Surrogate-model predictions

An interstitial Be atom and the C-on-Zn substitution side by side in wurtzite ZnO was studied in ML-estimated HSE06 (remark: shallow levels aren't counted), where its position of the +2/+1 level above the VBM equals 2.25 eV.
The 1NN complex of Si on the C sublattice with the I-on-C substitution in diamond was studied in estimated HSE06 (remark: shallow levels aren't counted), where its transition level above valence band (+2/+1) equals 2.12 eV.
Within ML-predicted HSE06, the W_B-C_i pair in h-BN (P63/mmc) (remark: shallow levels aren't counted) is found to have a +3/+2 ionization level above the VBM of 0.24 eV.
Within surrogate HSE06, a complex of a P atom occupying a N site and Se at a N site in β-Si3N4 (remark: shallow levels aren't counted) is found to have a position of the +3/+2 level above the VBM of 0.05 eV.
Within ML-predicted HSE06, a nearest-neighbor pair of S in place of one C atom and Pd substituting for C in 4H-SiC (P63mc) (remark: shallow levels aren't counted) is found to have a E(+2/+1) − E_VBM of 1.19 eV.
A complex of Mn substituting for Ga and one Ca atom in place of a host Ga atom at nearest-neighbour separation in β-Ga2O3 was studied in ML-predicted HSE06 (remark: shallow levels aren't counted), where its transition level for 0/-1 relative to the VBM equals 2.14 eV.
Within ML-predicted HSE06, Be on the La site next to F at an O site in A-La2O3 (remark: shallow levels aren't counted) is found to have a transition level for +2/+1 relative to the VBM of 0.96 eV.
The La_Hf-Be_i complex in monoclinic HfO2 (P21/c) was studied in estimated HSE06 (remark: shallow levels aren't counted), where its -1/-3 charge-state transition energy above the VBM equals 5.66 eV.
Ni occupying one Ga site paired with one Mn atom in place of a host Ga atom at nearest-neighbour distance in wurtzite GaN (P63mc) was studied in ML-predicted HSE06 (remark: shallow levels aren't counted), where its 0/-1 level relative to the VBM equals 1.28 eV.
Within ML-predicted HSE06, a complex of C replacing a Ga atom and substitutional O on the P sublattice in zinc-blende GaP (F-43m) (remark: shallow levels aren't counted) is found to have a transition level for +1/0 relative to the VBM of 0.88 eV.
Vanadium at an interstitial site neighboring a substitutional lutetium impurity in Si was studied in surrogate HSE06 (remark: shallow levels aren't counted), where its transition level above valence band (+2/+1) equals 0.22 eV.
A complex of B replacing a Sn atom and substitutional F on the O sublattice in rutile SnO2 was studied in surrogate HSE06 (remark: shallow levels aren't counted), where its position of the +1/0 level above the VBM equals 0.54 eV.
A cobalt atom at an interstitial site beside aluminum at a hafnium site in hafnon, HfSiO4 was studied in surrogate HSE06 (remark: shallow levels aren't counted), where its thermodynamic +1/0 level above the valence band equals 3.81 eV.
Within ML-predicted HSE06, the nearest-neighbour pair of one Br atom in place of a host Ge atom and the As_Ge substitutional defect in germanium (remark: shallow levels aren't counted) is found to have a transition level above valence band (+2/+1) of 0.35 eV.
One Br atom in place of a host O atom immediately neighbouring a single Cl atom replacing O in tetragonal SrTiO3 was studied in ML-predicted HSE06 (remark: shallow levels aren't counted), where its transition level above valence band (+4/+2) equals 0.47 eV.
The S_O-Y_Zr pair in monoclinic ZrO2 was studied in surrogate HSE06 (remark: shallow levels aren't counted), where its +1/-1 level relative to the VBM equals 2.18 eV.
Within ML-estimated HSE06, lithium in place of one tungsten atom next to substitutional magnesium on the tungsten sublattice in 2H-WSe2 (P63/mmc) (remark: shallow levels aren't counted) is found to have a transition level above valence band (-2/-3) of 1.3 eV.
Within estimated HSE06, the 1NN complex of La at a site normally held by Ge with a vacancy left by a missing Ge atom in alpha-quartz GeO2 (remark: shallow levels aren't counted) is found to have a ε(0/-1) above the valence band maximum of 2.42 eV.
The first-neighbour pair formed by the Ta-on-Al substitution and one Nb atom in place of a host Al atom in alpha-Al2O3 (R-3c) was studied in ML-predicted HSE06 (remark: shallow levels aren't counted), where its -1/-2 level relative to the VBM equals 7.32 eV.
Within ML-estimated HSE06, a complex of substitutional selenium on the nitrogen sublattice and a C_i interstitial in orthorhombic Si2N2O (remark: shallow levels aren't counted) is found to have a thermodynamic charge transition level (+3/+2) from the valence band of 0.34 eV.
C on S's site next to interstitial Na in 2H-MoS2 (P63/mmc) was studied in estimated HSE06 (remark: shallow levels aren't counted), where its transition level above valence band (0/-1) equals 0.71 eV.
Within estimated HSE06, the 1NN complex of the B_Si substitutional defect with substitutional Sc on the Si site in low quartz (SiO2) (remark: shallow levels aren't counted) is found to have a +1/0 ionization level above the VBM of 0.38 eV.
Within ML-predicted HSE06, the 1NN complex of P on the Mg sublattice with interstitial Na in B1 MgO (remark: shallow levels aren't counted) is found to have a +2/0 thermodynamic level (from VBM) of 4.77 eV.
Within ML-HSE06, one Sn atom in place of a host Zn atom with a vacancy left by a missing Zn atom as its nearest neighbour in zinc-blende ZnS (F-43m) (remark: shallow levels aren't counted) is found to have a 0/-2 level, VBM-referenced of 2.73 eV.
Within ML-predicted HSE06, the first-neighbour pair formed by Hf substituting for Ga and the Be_i defect in crystalline InGaZnO4, with Ga and Zn ordered in rows (remark: shallow levels aren't counted) is found to have a transition level above valence band (+3/+1) of 2.95 eV.
Within ML-predicted HSE06, substitutional C on the Ti site and the Sc_Ti substitutional defect side by side in anatase TiO2 (remark: shallow levels aren't counted) is found to have a ε(0/-1) − E_V of 1.13 eV.
Mo on W's site next to Sn on W's site in 2H-WS2 was studied in ML-estimated HSE06 (remark: shallow levels aren't counted), where its ε(0/-1) referenced to the valence band edge equals 0.22 eV.
Within ML-HSE06, a complex of molybdenum at an indium site and substitutional tellurium on the phosphorus sublattice in zinc-blende InP (remark: shallow levels aren't counted) is found to have a +2/+1 ionization level above the VBM of 0.72 eV.
Within ML-predicted HSE06, the Na_Al substitutional defect as a nearest neighbour of Y occupying one Al site in wurtzite AlN (P63mc) (remark: shallow levels aren't counted) is found to have a thermodynamic -1/-2 level above the valence band of 1.77 eV.
W on La's site next to interstitial Cl in rhombohedral LaAlO3 was studied in ML-HSE06 (remark: shallow levels aren't counted), where its transition level above valence band (+1/0) equals 3.25 eV.
Within ML-estimated HSE06, the Lu_Zn-Mo_Zn pair in zinc-blende ZnTe (remark: shallow levels aren't counted) is found to have a E(+1/0) − E_VBM of 1.67 eV.
The 1NN complex of Te on the O sublattice with one Ag atom in place of a host Hf atom in HfZrO4 (Pc) (an ordered alloy) was studied in ML-HSE06 (remark: shallow levels aren't counted), where its transition level for +1/-1 relative to the VBM equals 2.19 eV.